Estimates only: a machine-learned model predicted what each named method would give, and no value below is a calculation or measurement. Some random noise has been added.

What does ML-HSE06 give for the defect-pair binding energy of a single Cr interstitial and the Cu_i defect in adjacent positions in the CdTe lattice (remark: all defects neutral)? about 0.5 eV.
The value we adopt for the ML-HSE06 binding energy of the nearest-neighbour configuration of the Zr-on-Si substitution and one In atom in place of a host Si atom in SiGe, ordered as zinc blende (the real alloy is random) (remark: all defects neutral) is -0.14 eV.
What does ML-r2SCAN+rVV10 give for the relaxed work of separation (impurity left on the energetically preferred surface) of an overlayer of V(110) on Ti5Si3(10-10) (Mn5Si3 structure) with Cr at a coverage of 0.50 ML at the buried interface (remark: this method has passed no lab check, and failed one on pairs that react)? 4.10 J/m².
For the solute segregation energy (energy with the dopant at its preferred interface site less that with it in the semiconductor) of the alpha-FeSi2/Ge(001) interface with one Ta atom in an interstitial position (remark: an idealized interface), ML-r2SCAN yields -4.3 eV.
Estimated relaxed work of separation for Nb(110) in contact with B-ended CuAl2-type Ta2B(001) across an interface containing 10.5 B atoms per square nanometre (remark: not checked against measurements) (ML-r2SCAN): 4.5 J/m2.
Method: ML-r2SCAN; property: best-site segregation energy (interface minus semiconductor interior); structure: S occupying one Si site at the interface between La5Si3 and Si(001) (remark: an idealized interface); value: -4.5 eV.
With the ML-HSE06 functional, the pairwise binding energy for the Na_i defect immediately neighbouring an extra Fe atom between lattice sites in AlAs (F-43m) (remark: all defects neutral) works out to 0.7 eV.
Question: For the Mg_Si substitutional defect at the Si(110) face beneath a layer of Na (bcc) (remark: an idealized interface), what is the bulk-to-interface transfer energy (dopant energy at the best interface site minus that in the semiconductor) in ML-r2SCAN? Answer: -2.2 eV.
For N substituting for Si at the plane of contact between La (fcc) and Si(110) (remark: an idealized interface), ML-r2SCAN gives the minimum segregation energy (interface minus semiconductor interior, at the most favourable site) as -3.0 eV.
The relaxed work of separation that ML-r2SCAN+rVV10 assigns to the K(110)/TiAl-ended Ti3AlC(001) (antiperovskite structure) junction incorporating 1.43 ML of O (remark: this method has passed no lab check, and failed one on pairs that react) is 0.7 J/m2.
ML-HSE06 association energy (energy released on pairing, with all species neutral) for one Cu atom in place of a host Si atom next to one Bi atom in place of a host Ge atom in SiGe (F-43m): 1.8 eV.
The ML-r2SCAN number for the relaxed film-substrate work of separation of a layer of Ta(110) on a substrate of HfC(001) (rock salt structure) with C at a coverage of 2/3 ML sandwiched between them (remark: not checked against measurements) is 3.2 J/m2.
